Machine-learning estimates, not calculations

film of Ruddlesden-Popper Ca3Ti2O7 (100) on cubic LaN (100); ML-estimated r²SCAN+rVV10; ideal work of separation (W_sep): 1.94 J/m2
film of orthorhombic NiSi (001) on cubic KBr (100); ML-estimated r²SCAN+rVV10 (remark: this method failed a lab check: work of separation); ideal work of separation (W_sep): 0.42 J/m2
Pm-3m PrHg(100) on Fm-3m TaN(100); ML-estimated r²SCAN+rVV10; ideal work of separation (W_sep): 2.06 J/m2
R-3m TlBiS2(0001) on P63/mmc LaSeF(0001); ML-estimated r²SCAN+rVV10; ideal work of separation (W_sep): 1.06 J/m2
film of orthorhombic CaTi2O4 (001) on orthorhombic Pd2B (101); ML-estimated r²SCAN+rVV10; ideal work of separation (W_sep): 2.07 J/m2
Os(0001) on TaSi2(10−11) (C40 structure); ML-estimated r²SCAN+rVV10 (remark: this method has passed no lab check, and failed one on pairs that react); separation work: 4.43 J/m2
film of MAX-phase V2GaC (0001) on body-centered tetragonal In (101); ML-estimated r²SCAN+rVV10; ideal work of separation (W_sep): 2.99 J/m2
film of hexagonal WB2 (0001) on β′-NbRu (111); ML-estimated r²SCAN+rVV10; ideal work of separation (W_sep): 5.07 J/m2